Surrogate-model predictions

| compound | space group | system | method | result |
|---|---|---|---|---|
| diamond (C) | - | pair made of W at a substitutional site and Cu at an interstitial site | ML-DFT-HSE06 | binding energy (positive if they attract) (W_C(+2) + Cu_i(+1) → W_C–Cu_i(+3)) -1.3 eV |
| monoclinic ZrO₂ | P2₁/c | pair made of Nb substituting for Zr and an O-on-Zr antisite | ML-DFT-HSE06 | binding energy (positive if they attract) (Nb_Zr(0) + O_Zr(-4) → Nb_Zr–O_Zr(-4)) 0.69 eV |
| wurtzite ZnO | P63mc | interstitial Li next to interstitial Mn | ML-estimated DFT-HSE06 | binding energy (positive if they attract) (Li_i(+1) + Mn_i(+1) → Li_i–Mn_i(+2)) -0.25 eV |
| alpha-Al₂O₃ | - | pair made of Zn substituting for Al and N at an interstitial site | ML-estimated DFT-HSE06 | binding energy (positive if they attract) (Zn_Al(0) + N_i(+2) → Zn_Al–N_i(+2)) 1.24 eV |
| hexagonal La₂O₃ | P3̄m1 | pair made of Te substituting for O and Cu at an interstitial site | ML-estimated DFT-HSE06 | binding energy (positive if they attract) (Te_O(0) + Cu_i(+1) → Te_O–Cu_i(+1)) 0.6 eV |
| hexagonal GaN | - | pair made of Ge substituting for Ga and Te substituting for N | ML-estimated DFT-HSE06 | binding energy (positive if they attract) (Fermi level at the conduction band's bottom) -0.57 eV |
| zircon (ZrSiO₄) | - | pair made of K substituting for Si and Mn at an interstitial site | ML-estimated DFT-HSE06 | binding energy (positive if they attract) (K_Si(0) + Mn_i(+3) → K_Si–Mn_i(+3)) 2.54 eV |
| molybdenite (MoS₂) | P6₃/mmc | pair made of Ga substituting for Mo and Re substituting for Mo | surrogate DFT-HSE06 | binding energy (positive if they attract) (Fermi level at mid-gap) 0.89 eV |
| zinc-blende Si₀.₅Ge₀.₅ | - | pair made of In substituting for Ge and Se substituting for Si, modeled as an ordered alloy | ML-DFT-HSE06 | binding energy (positive if they attract) (between neutral defects) 1.61 eV |
| m-HfO₂ | - | pair made of Na substituting for Hf and vanadium at an interstitial site | estimated DFT-HSE06 | binding energy (positive if they attract) (Fermi level at the host's own trapped hole's level) 0.28 eV |
| InGaZnO₄ | P2/m | pair made of Ge substituting for In and Ti substituting for In, modeled as an ordered alloy | ML-DFT-HSE06 | binding energy (positive if they attract) (Ge_In(+1) + Ti_In(+1) → Ge_In–Ti_In(+2)) -0.28 eV |
| bixbyite In₂O₃ | - | pair made of Re substituting for In and K at an interstitial site | ML-DFT-HSE06 | binding energy (positive if they attract) (Re_In(+2) + K_i(+1) → Re_In–K_i(+3)) -0.65 eV |
| β-Si₃N₄ | - | pair made of Li substituting for Si and Ta substituting for Si | surrogate DFT-HSE06 | binding energy (positive if they attract) (Li_Si(-1) + Ta_Si(+1) → Li_Si–Ta_Si(0)) 1.43 eV |
| cubic Y2O3 | Ia-3 | Al on Y's site next to Ga on Y's site | ML-estimated DFT-HSE06 | binding energy (positive if they attract) (Al_Y(0) + Ga_Y(0) → Al_Y–Ga_Y(0)) 0.45 eV |
| alpha-quartz SiO₂ | P3₂21 | pair made of the Si vacancy and K at an interstitial site | ML-estimated DFT-HSE06 | binding energy (positive if they attract) (v_Si(-3) + K_i(+1) → v_Si–K_i(-2)) 5.12 eV |
| α-SnO | P4/nmm | La on Sn's site next to a vacancy of O | ML-estimated DFT-HSE06 | binding energy (positive if they attract) (between neutral defects) 0.63 eV |